Machine-learning estimates, not calculations

With ML-r²SCAN+rVV10, we obtain for orthorhombic SrH₂ (100) deposited on yellow TlI (010) an ideal work of separation (W_sep) of 0.43 J/m2.

Calculations on rhombohedral MoS₂ (0001) deposited on rhombohedral RbLuO₂ (10-14) with ML-r²SCAN+rVV10 yield an ideal work of separation (W_sep) of 0.46 J/m2.

Calculations on B2 TmTl (110) deposited on hexagonal WB₂ (0001) with ML-r²SCAN+rVV10 yield an ideal work of separation (W_sep) of 3.37 J/m2.

Calculations on hexagonal YSi₂ (11-20) deposited on tetragonal Ba₂Nb₅O₉ (001) with ML-r²SCAN+rVV10 yield an ideal work of separation (W_sep) of 1.22 J/m2.

Calculations on cubic TiN (100) deposited on rhombohedral ScBO₃ (10-14) with ML-r²SCAN+rVV10 (remark: this method failed a lab check: work of separation) yield an ideal work of separation (W_sep) of 0.92 J/m2.

With ML-r²SCAN+rVV10, we obtain for CrB-type TaB (010) deposited on tetragonal MnF₂ (110) (remark: this method failed a lab check: work of separation) an ideal work of separation (W_sep) of 2.2 J/m2.

Calculations on face-centered cubic Rh (111) deposited on cubic perovskite KTaO₃ (110) with ML-r²SCAN+rVV10 (remark: this method failed a lab check: work of separation) yield an ideal work of separation (W_sep) of 1.21 J/m2.

Calculations on B2 TbZn (110) deposited on tetragonal NbPd₃ (101) with ML-r²SCAN+rVV10 yield an ideal work of separation (W_sep) of 3.47 J/m2.

With ML-r²SCAN+rVV10, we obtain for I-42m Cu2CdGeTe4(001) on I4/mmm Ba2SnO4(001) an ideal work of separation (W_sep) of 0.74 J/m2.

With ML-r²SCAN+rVV10, we obtain for hexagonal Pr (0001) deposited on orthorhombic ScAlO₃ (110) (remark: this method failed a lab check: work of separation) an ideal work of separation (W_sep) of 1.68 J/m2.

Calculations on rock-salt NbN (100) deposited on tetragonal WSi₂ (001) with ML-r²SCAN+rVV10 yield an ideal work of separation (W_sep) of 3.64 J/m2.

With ML-r²SCAN+rVV10, we obtain for cubic LaTe (100) deposited on face-centered cubic Rh (111) an ideal work of separation (W_sep) of 2.65 J/m2.

Calculations on orthorhombic FeAl₆ (001) deposited on hexagonal Sr (0001) with ML-r²SCAN+rVV10 yield an ideal work of separation (W_sep) of 1.83 J/m2.

Calculations on Cmc21 Al4CO4(010) on C2/c SrAl4O7(100) with ML-r²SCAN+rVV10 yield an ideal work of separation (W_sep) of 0.98 J/m2.

Calculations on body-centered cubic K (100) deposited on TaN (11-20) [P-6m2] with ML-r²SCAN+rVV10 yield an ideal work of separation (W_sep) of 1.23 J/m2.

With ML-r²SCAN+rVV10, we obtain for P63/mmc Zr2InN(0001) on P63/mmc Cr2AlC(0001) an ideal work of separation (W_sep) of 4.85 J/m2.